Predictions of a model fitted to DFT for possibly hypothetical materials

Crystal & Space group & System & Functional & Direction-averaged surface stress (tensile positive) [N/m] \\
\hline
MnPS3 & P42/mnm & (100) surface & ML-r²SCAN & 0.1 \\
Ag3 Au1 Ba1 F18 Sb2 & P$\bar{1}$ & (30$\bar{2}$) surface plane & ML-r²SCAN & 0.4 \\
B4 Dy4 F2 O11 & C2/c & (100) surface plane & ML-r²SCAN & 0.9 \\
Cr1 Si1 & I4$_1$/amd & (001) surface plane & ML-r²SCAN & 0.8 \\
Br8 Mn3 Na2 & R$\bar{3}$m & (10$\bar{1}$0) surface plane & ML-r²SCAN+U & 0.1 \\
FeSb2S4 & Pnma & (101) surface & ML-r²SCAN & 0.1 \\
Cd2 P4 Pb1 Si1 & I$\bar{4}$ & (100) surface plane & ML-r²SCAN & 0.8 \\
Ca2 Cu1 O8 P2 & P$\bar{1}$ & (01$\bar{1}$) surface plane & ML-r²SCAN & 0.8 \\
Mo$_4$CH$_2$ & Pbam & (111) surface plane & ML-r²SCAN & 1.9 \\
Ni1 O2 & Cmce & (110) surface plane & ML-r²SCAN & 0.6 \\
Co3 Te2 & R32 & (01$\bar{1}$2) surface plane & ML-r²SCAN & 0.6 \\
MgHgOS & R3m & (11-20) surface & ML-r²SCAN+rVV10 & 0.2 \\